Estimated by a model fitted to DFT

Y₃Ge₅(010) deposited on NiSi₂(110); ML-predicted r2SCAN+rVV10; work of separation 1.7 J/m²
YMg(110) deposited on Ta₂N(0001); ML-predicted r2SCAN+rVV10; work of separation 3.6 J/m²
rhombohedral CuAlO₂(01-12) deposited on Cu₂CdGeSe₄(001); ML-predicted r2SCAN+rVV10; work of separation 0.6 J/m²
ZrSiO₄(100)–Al₃Sc(111) interface; ML-predicted r2SCAN+rVV10 (remark: this method failed a lab check: a work of adhesion's change between two substrates); work of separation 1.1 J/m²
I4/mmm HfH2(101) on P-62m TaN(10-10); ML-predicted r2SCAN+rVV10; work of separation 3.6 J/m²
Pt₃Ge₂(001) deposited on hexagonal Co(10-10); ML-predicted r2SCAN+rVV10; work of separation 2.8 J/m²
IrO₂(101)–La(001) interface; ML-predicted r2SCAN+rVV10 (remark: this method has passed no lab check, and failed one on pairs that react); work of separation 5 J/m²
Ag(100) deposited on V₃B₂(110); ML-predicted r2SCAN+rVV10; work of separation 3.2 J/m²
Ga(010) on SrVO3(110) (cubic perovskite structure); ML-predicted r2SCAN+rVV10 (remark: this method has passed no lab check, and failed one on pairs that react); work of separation 1 J/m²
CuAu₃(110) deposited on NiSi₂(110); ML-predicted r2SCAN+rVV10; work of separation 2.7 J/m²
TiSb₂(101) deposited on GaAs(110); ML-predicted r2SCAN+rVV10 (remark: this method failed a lab check: work of separation); work of separation 0.9 J/m²
Pm-3m TiIr3(111) on Fm-3m Fe3Al(111); ML-predicted r2SCAN+rVV10; work of separation 4.3 J/m²